orthorhombic Ca₂IrCuGa (Imm2, No. 44) by ML-DFT-r2SCAN => plasma energy ħω_p 4.41 eV
Li2TaH (I-4m2) by ML-DFT-r2SCAN => plasma energy ħω_p (r2SCAN) 3.68 eV
hexagonal Y₂Cu₃Ga₆ (P-62m, No. 189) by ML-DFT-r2SCAN => plasma energy ħω_p 4.07 eV
trigonal ordered MgGa₁.₇₅Al₀.₂₅ (P-3m1, No. 164) by ML-DFT-r2SCAN => plasma energy ħω_p 7.25 eV
LaRhMg (P-62m) by ML-DFT-r2SCAN => plasma energy ħω_p 2.97 eV
monoclinic AlPt₃Cu (P2₁/m, No. 11) by ML-DFT-r2SCAN => plasma energy ħω_p 4.35 eV
Y3GaC3 (Pmma) by ML-DFT-r2SCAN => plasma energy ħω_p 3.33 eV
orthorhombic NbVRuPt (Pmmm, No. 47) by ML-DFT-r2SCAN => plasma energy ħω_p 4.78 eV
tetragonal FeNiPtCu (I-4m2, No. 119) by ML-DFT-r2SCAN => plasma energy ħω_p 5.97 eV
orthorhombic ZnGePd₄Au₂ (Amm2, No. 38) by ML-DFT-r2SCAN => plasma energy ħω_p 5.17 eV
rhombohedral Ti₉NbZn₂ (R-3m, No. 166) by ML-DFT-r2SCAN => plasma energy ħω_p 2.07 eV
orthorhombic Sr₁₄La₄MgNi₇Rh₂₂ (Pmm2, No. 25) by ML-DFT-r2SCAN => plasma energy ħω_p 2.49 eV
tetragonal CaNiIrGe₂ (I-4m2, No. 119) by ML-DFT-r2SCAN => plasma energy ħω_p 4.14 eV
tetragonal Sr₂ScRh₇Si₃ (I-4m2, No. 119) by ML-DFT-r2SCAN => plasma energy ħω_p 3.20 eV
tetragonal Sr₂LaIn₆Ag₂Sn₂ (I4mm, No. 107) by ML-DFT-r2SCAN => plasma energy ħω_p 3.42 eV
tetragonal Y₂Au₄GaAl₃ (P-4m2, No. 115) by ML-DFT-r2SCAN => plasma energy ħω_p 5.48 eV